| crystal | space group | system | method | remark | result |
|---|---|---|---|---|---|
| RbAc6FeSO | P-3m1 | (20-21) surface | ML-r2SCAN+rVV10 | - | surface energy per unit area 0.52 J/m2 |
| ScW2Mn9 | I4/m, tetragonal | - | ML-DFT (r2SCAN) | - | unscreened plasma frequency 1.47 eV |
| CaMo2(PO4)2 | P-1, triclinic | (010) face, from the bulk band edges | ML-DFT (r2SCAN) | - | valence band maximum below the vacuum level 4.85 eV |
| Mn3Te4 | P-43m, cubic | (310) face | ML-DFT (r2SCAN) | - | vacuum work function 5.33 eV |
| B2SnMoO8 | Cmmm | - | ML-hybrid DFT (HSE06) | - | predicted bandgap energy 2.07 eV |
| HoPt2Si | Pnma, orthorhombic | - | ML-DFT (r2SCAN) | - | unscreened plasma frequency 2.88 eV |
| monolayer GaSe on TiC(100) | - | - | ML-r2SCAN+rVV10 with HSE06 band edges | this method failed a lab check | electron injection barrier 1.04 eV |
| K10Ce3Zn3BiSe14 | Pnma, orthorhombic | - | ML-hybrid DFT (HSE06) | - | electronic contribution to the dielectric constant 4.51 |
| Zr3AlP | Cmcm, orthorhombic | one aluminum and one zirconium atom with their lattice sites swapped, charge: 0 | ML-DFT (r2SCAN) | - | formation energy of a close antisite pair 2.90 eV |
| Se-Sb-Ge glass (32 at.% Sb and 11 at.% Ge, balance Se) | - | - | ML-r2SCAN+rVV10 | a learned potential made the glass | ΔE_form -0.16 eV atom⁻¹ |
| hexagonal CdS(11-20)/rhombohedral CdCN2(01-12) interface | - | - | ML-r2SCAN+rVV10 with HSE06 band edges | - | valence band offset Ev(CdS) − Ev(CdCN2) -0.39 eV |
| PtTe2/AlSb(001) Schottky contact | - | - | ML-r2SCAN with HSE06 band edges | this method failed a lab check | electron injection barrier 1.11 eV |
| Ta3VP2O15 | Cm, monoclinic | - | ML-r2SCAN+U | - | electronic contribution to the dielectric constant 3.95 |
| BL Nb3SBr7 | - | - | ML-r2SCAN+rVV10 | this method failed a lab check | work of adhesion (Wad) 0.248 J/m2 |
| aluminum tellurium magnesium scandium oxide glass (Al0.52Te0.34Mg0.07Sc0.07O1.635) | - | - | ML-DFT (r2SCAN) | a learned potential made the glass | energy of formation per atom -2.51 eV atom⁻¹ |
| Ge2S4F | Pc | - | ML-r2SCAN+rVV10 | - | hole effective mass 3.00 m₀ |